# Machine-learning estimates for known or invented materials

Calculations on Ra3WO5Cl2 in Cmcm with ML-HSE yield a predicted smallest direct gap including spin–orbit coupling (SOC) of 4.97 eV.
With ML-r2SCAN+rVV10, we obtain for Sn7SBr12 in R-3 a predicted smallest direct gap including spin–orbit coupling (SOC) of 2.02 eV.
Calculations on K2Mg12Si3TeBr16 in C2/m with ML-HSE yield a predicted smallest direct gap including spin–orbit coupling (SOC) of 1.85 eV.
With ML-HSE, we obtain for Li10CrMoS6 in R-3m a predicted smallest direct gap including spin–orbit coupling (SOC) of 1.42 eV.
With ML-HSE, we obtain for Sr4Nb2TeO12 in Pnma a predicted smallest direct gap including spin–orbit coupling (SOC) of 4.60 eV.
Calculations on FrNpPaTlCl12 in R-3 with ML-r2SCAN+rVV10 yield a predicted smallest direct gap including spin–orbit coupling (SOC) of 1.03 eV.
With ML-r²SCAN, we obtain for Rb3NbF8 in I-42m a predicted smallest direct gap including spin–orbit coupling (SOC) of 4.82 eV.
With ML-HSE, we obtain for KNaLi2PbO4 in C2/m a predicted smallest direct gap including spin–orbit coupling (SOC) of 3.16 eV.
With ML-r²SCAN, we obtain for NbVO5 in P21/c a predicted smallest direct gap including spin–orbit coupling (SOC) of 2.43 eV.
Calculations on H10N3I in P21 with ML-r²SCAN yield a predicted smallest direct gap including spin–orbit coupling (SOC) of 4.65 eV.
Calculations on SrHfN2 in I-42d with ML-GW (G0W0@r2SCAN) yield a predicted smallest direct gap including spin–orbit coupling (SOC) of 3.80 eV.
With ML-r2SCAN+rVV10, we obtain for La2Bi4S9 in P-3c1 a predicted smallest direct gap including spin–orbit coupling (SOC) of 1.12 eV.
With ML-r2SCAN+rVV10, we obtain for CrCu4Mo3O16 in Cmmm a predicted smallest direct gap including spin–orbit coupling (SOC) of 0.77 eV.
With ML-HSE, we obtain for Ba6AgBH2O8 in Pnma a predicted smallest direct gap including spin–orbit coupling (SOC) of 2.92 eV.
Calculations on Sn3As4O9 in P21/c with ML-HSE yield a predicted smallest direct gap including spin–orbit coupling (SOC) of 3.46 eV.
With ML-GW (G0W0@r2SCAN), we obtain for Ba2LaAg5Se6 in C2/m a predicted smallest direct gap including spin–orbit coupling (SOC) of 2.25 eV.
Calculations on KRbAg4TeO6 in R3m with ML-HSE yield a predicted smallest direct gap including spin–orbit coupling (SOC) of 1.70 eV.
Calculations on Sr3Lu2ScBi3Se4S8 in C2/c with ML-HSE yield a predicted smallest direct gap including spin–orbit coupling (SOC) of 1.73 eV.
Calculations on Bi3LiS5 in C2/m with ML-HSE yield a predicted smallest direct gap including spin–orbit coupling (SOC) of 1.10 eV.
With ML-GW (G0W0@r2SCAN), we obtain for Ba2Sr4Ga3Se12 in P21/c a predicted smallest direct gap including spin–orbit coupling (SOC) of 2.14 eV.
With ML-r²SCAN, we obtain for RbLiHgCl4 in P21/m a predicted smallest direct gap including spin–orbit coupling (SOC) of 3.20 eV.
Calculations on LaS2At2 in P-1 with ML-r2SCAN+rVV10 yield a predicted smallest direct gap including spin–orbit coupling (SOC) of 1.32 eV.
Calculations on Nb8Al3GaBiB3O32 in P-1 with ML-r²SCAN yield a predicted smallest direct gap including spin–orbit coupling (SOC) of 3.11 eV.
Calculations on Rb2BeI2Cl2 in I4/mmm with ML-HSE yield a predicted smallest direct gap including spin–orbit coupling (SOC) of 5.01 eV.
With ML-HSE, we obtain for BiSnF7 in P21 a predicted smallest direct gap including spin–orbit coupling (SOC) of 5.19 eV.
With ML-HSE, we obtain for YTeF in P63/mmc a predicted smallest direct gap including spin–orbit coupling (SOC) of 1.58 eV.
Calculations on Hg4SiSe6 in C222 with ML-r2SCAN+rVV10 yield a predicted smallest direct gap including spin–orbit coupling (SOC) of 0.30 eV.
Calculations on LaSb2O4Cl in P4/mmm with ML-r²SCAN yield a predicted smallest direct gap including spin–orbit coupling (SOC) of 1.55 eV.
With ML-r²SCAN, we obtain for CdIrTeO6 in P312 a predicted smallest direct gap including spin–orbit coupling (SOC) of 0.36 eV.
Calculations on YBiBr6 in C2 with ML-HSE yield a predicted smallest direct gap including spin–orbit coupling (SOC) of 3.34 eV.
Calculations on Zn5Sn2P6 in Pbam with ML-HSE yield a predicted smallest direct gap including spin–orbit coupling (SOC) of 1.06 eV.
With ML-r2SCAN+rVV10, we obtain for CsAg2Cl3 in Immm a predicted smallest direct gap including spin–orbit coupling (SOC) of 2.66 eV.